Estimated by a model fitted to DFT

When a complex of the B-on-Si substitution and one Ge atom in place of a host C atom at nearest-neighbour separation in 4H-SiC (P63mc) is calculated with estimated HSE06, the binding energy (positive if they attract) (Fermi level at mid-gap) is 0.94 eV. We ran ML-HSE06 on Li at an interstitial site adjacent to the Cu interstitial in alpha-quartz SiO2 (P3221) and found that its complex binding energy for total charge 0 is 1.95 eV. When a complex of an extra, interstitial Be atom and a Ge atom at an interstitial site in rutile GeO2 (P42/mnm) is calculated with ML-HSE06, the binding energy (positive if they attract) (Fermi level at the valence band's top) is -2.07 eV. When a defect pair of an interstitial vanadium atom and substitutional tin in diamond cubic silicon (Fd-3m) is calculated with estimated hybrid DFT (HSE06), the complex binding energy for Sn_Si^{0} + vanadium_i^{+2} ⇌ (Sn_Si-vanadium_i)^{+2} (positive means attraction) is 0.13 eV.